Output of a DFT surrogate for possibly hypothetical materials (not first-principles results):

Within ML-r2SCAN, BaPt$_2$Al$_3$ [Cmcm, orthorhombic] is found to have a cohesive energy of 5.00 eV atom⁻¹.
BaLiCuSiTe$_4$ [Cc, monoclinic] was studied in ML-r2SCAN, where its cohesive energy equals 3.46 eV atom⁻¹.
SrZn11Al [C2/m] was studied in ML-r2SCAN, where its cohesive energy equals 1.79 eV atom⁻¹.
Mn3Zn6In2 [P2/m] was studied in ML-r2SCAN, where its cohesive energy equals 2.19 eV atom⁻¹.
V$_4$Rh$_4$Ni$_5$ [I4/m, tetragonal] was studied in ML-r2SCAN, where its cohesive energy equals 5.17 eV atom⁻¹.
Sr3Se2F2 [I213] was studied in ML-r2SCAN, where its cohesive energy equals 4.75 eV atom⁻¹.
CaMg$_3$Te$_4$ [P4/mmm, tetragonal] was studied in ML-r²SCAN+rVV10, where its cohesive energy equals 3.39 eV atom⁻¹.
Within ML-r2SCAN, SrCeCuS4 [P21/m] is found to have a cohesive energy of 4.71 eV atom⁻¹.
Cu$_6$Ga$_6$Te$_5$Se$_7$ [Pnma, orthorhombic] was studied in ML-r2SCAN, where its cohesive energy equals 3.33 eV atom⁻¹.
Within ML-r2SCAN, Sc4Ni5 [P4/m] is found to have a cohesive energy of 4.77 eV atom⁻¹.
Within ML-r2SCAN, Cu$_4$Au$_4$Al$_3$ [I4/mmm, tetragonal] is found to have a cohesive energy of 3.90 eV atom⁻¹.
Within ML-r2SCAN, SrLaBiZrO$_6$ [P2$_1$, monoclinic] is found to have a cohesive energy of 6.14 eV atom⁻¹.